Estimates for ideal, clean interfaces

Formula; Theory; Work of separation [J/m²]
MgSiAs2(001) with a CuInSe2(110) overlayer; ML-predicted r2SCAN+rVV10; 0.83